Wherever a method is named below, the value is a machine-learned estimate of what it would give, not a calculation or measurement. Some random noise has been added.

Estimated E_b for neutral defects (> 0 is attractive) for the zirconium interstitial neighboring the molybdenum interstitial in zincblende zinc(II) sulfide (ML-HSE06 hybrid DFT): 2.6 eV.
Density functional theory with ML-HSE06 hybrid DFT puts the binding energy (positive if they attract) (between neutral defects) for a defect pair of calcium at the germanium position and hafnium at the silicon position in zinc-blende Si$_{0.5}$Ge$_{0.5}$ (#216, an ordered alloy) at 2.50 eV.
The short answer is that the ML-r2SCAN meta-GGA work of separation (relaxed, with the impurity staying on whichever surface gives the lower energy) for the Ag(111)/RuO2(110) boundary decorated with O at a coverage of 2/3 ML (remark: not checked against measurements) is about 1.0 J m-2.
For the Ge-S pair (Ge_Cu–S_i) in cuprite Cu2O, the pair binding energy (neutral pair from neutral constituents, isolated defects minus complex) expected from ML-HSE06 hybrid DFT is 1.87 eV.
The entry for an interstitial Mo atom attached to a vacancy with two As on neighbouring lattice sites in diamond-cubic Ge (Fd-3m) records the ML-HSE06 hybrid DFT interstitial detachment energy (cost of moving the added interstitial far from the cluster, all species neutral) as 2.8 eV.
Density functional theory with ML-r2SCAN+rVV10 puts the work of separation (relaxed separated slabs minus the joined interface, per unit area, with the impurity on its preferred side) for Mo(110) in contact with tetragonal zirconia-type HfO2(101) across an interface containing 3.0 H atoms per square nanometre (remark: this method failed a lab check: a work of adhesion's change between two substrates) at 1.6 J m-2.
The ML-HSE06 hybrid DFT prediction for the pairing energy (neutral pair from neutral constituents, positive means attraction) of P on Ge's site next to P on O's site in rutile GeO2 (P42/mnm) is 1.75 eV.
Checked the ML-HSE06 hybrid DFT Eb (isolated defects minus complex) for neutral pair from neutral constituents for Bi on Si's site next to Sc on Si's site in zinc-blende SiGe (F-43m, an ordered alloy) and got 0.8 eV.
Evaluating the binding energy (positive if they attract) (between neutral defects) for the F-C pair (F_O–C_La) in rhombohedral lanthanum aluminum oxide (R-3c, #167) with ML-HSE06 hybrid DFT gives 1.3 eV.
If ML-r2SCAN meta-GGA is used for an interstitial N atom at the interface between Yb3Ge5 and Si(111) (remark: an idealized interface), the resulting solute segregation energy (energy with the dopant at its preferred interface site less that with it in the semiconductor) is -2.2 eV.
For the E_b (neutral pair from neutral constituents, positive if bound) of a Ru interstitial defect complexed with an Au substitutional in diamond cubic Si, ML-HSE06 hybrid DFT yields 1.49 eV.
